These calculated values have been blurred a little, so none is exact

monoclinic Ga2O3, substitutional Ti on the Ga site and a vacancy on the Ga sublattice on neighbouring sites | approximate HSE06 | position of the 0/-2 level above the VBM: 1.33 eV
wurtzite GaN, first-neighbour pair formed by one F atom in an interstitial position and Li occupying one Ga site | approximate HSE06 (remark: Li_Ga–F_i can rearrange into a lower defect) | transition level above valence band (-2/-3): 2.78 eV
La2O3 (P-3m1), Pd interstitial carrying total charge 0, hexagonal | approximate HSE06 | migration enthalpy (within the (0 0 1) plane): 0.61 eV
monoclinic HfO2, first-neighbour pair formed by the Li interstitial and Sn on the Hf sublattice | approximate HSE06 | binding energy (positive if they attract) (between neutral defects): 1.3 eV
HfZrO4 (Pc), complex of gallium replacing a hafnium atom and tantalum at a hafnium site, an ordered alloy | approximate HSE06 (remark: the host may rearrange around Ga_Hf–Ta_Hf(+2)) | transition level above valence band (+2/+1): 0.24 eV
monoclinic ZrO2, Mg on the Zr sublattice and the Al-on-Zr substitution on neighbouring sites | approximate HSE06 (remark: the host may rearrange around Al_Zr–Mg_Zr(+1); the host may rearrange around Mg_Zr(+1)) | binding energy (positive if they attract) (Al_Zr(0) + Mg_Zr(+1) → Al_Zr–Mg_Zr(+1)): 1.32 eV
4H-SiC, P on C's site next to interstitial H | approximate HSE06 | ε(+2/0) − E_V: 1.32 eV
alpha-Al2O3, V_Al vacancy | approximate HSE06 (remark: v_Al(+2) can rearrange into a lower defect; the host may rearrange around v_Al(+2); the host may rearrange around v_Al(+1); v_Al can rearrange into a lower defect) | thermodynamic +2/+1 level above the valence band: 0.68 eV
rock-salt MgO, one F atom in place of a host O atom next to Sc on the Mg sublattice | approximate HSE06 | energy lowering upon pairing, F_O(+1) + Sc_Mg(0) + e⁻ → F_O–Sc_Mg(0): 0.13 eV
2H-AlN, Sc on Al's site next to a vacancy of Al | approximate HSE06 (remark: Sc_Al–v_Al can rearrange into a lower defect; v_Al can rearrange into a lower defect) | binding energy (attraction positive) for Sc_Al(0) + v_Al(+1) → Sc_Al–v_Al(+1): 0.03 eV
cubic Y2O3 (Ia-3), Al on Y's site next to a vacancy of O | approximate HSE06 | E(-1/-2) − E_VBM: 5.43 eV
HfSiO4 (I41/amd), nearest-neighbor pair of a hydrogen atom at an interstitial site and an Y_Hf substitution | approximate HSE06 | energy gain upon Y_Hf(-1) + H_i(+1) → Y_Hf–H_i(0): 0.4 eV
β-Si3N4 (P63/m), 1NN complex of the N vacancy with Mg on the Si sublattice | approximate HSE06 | binding energy when E_F lies at the valence band's top: 2.43 eV
CaF2 (Fm-3m), vacancy-mediated Ni_Ca (V_Ca partner) with charge -2, fluorite-type, unpaired electrons: 2 | approximate HSE06 | activation energy for migration (in all three dimensions): 1.14 eV
zinc-blende BAs, Be_B-V_As complex | approximate HSE06 (remark: Be_B–v_As can rearrange into a lower defect; v_As(0) can rearrange into a lower defect) | binding energy (Fermi level at mid-gap): 1.48 eV
cubic BN, mobile interstitial Ru, q = +2 | approximate HSE06 | long-range migration barrier (in all three dimensions): 3.72 eV
alpha-quartz SiO2 (P3221), one Ge atom in place of a host Si atom and Hf substituting for Si on neighbouring sites | approximate HSE06 | 0/-1 level, VBM-referenced: 6.73 eV
tetragonal SrTiO3, vacant O site beside an O vacancy | approximate HSE06 (remark: sensitive to the host's soft mode; the perfect host can distort, which the reference lacks; v_O–v_O(+4) may not be converged) | binding energy with pair and constituents neutral: 0.08 eV
alpha-SnO, Ga on Sn's site next to Y on Sn's site | approximate HSE06 | complex binding energy for total charge 0: 0.69 eV
CdTe (F-43m), Pd on interstitial sites in the 0 charge state, zinc-blende | approximate HSE06 | migration energy (in all three dimensions): 0.36 eV
bixbyite Sc2O3, Si on Sc's site next to Zr on Sc's site | approximate HSE06 | transition level for +1/0 relative to the VBM: 5.05 eV
zinc-blende ZnS, +1 state of Au on interstitial sites | approximate r2SCAN | rate-limiting migration barrier (in all three dimensions): 0.97 eV
silicon, S at a Si site paired with a N_i interstitial | approximate HSE06 | binding energy (positive if they attract) (Fermi level at the conduction band's bottom): 1.52 eV
quartz-type GeO2, +2 state of Cu atom at an interstitial site, unpaired electrons: 1 | approximate HSE06 | migration barrier (along [0 0 1]): 0.21 eV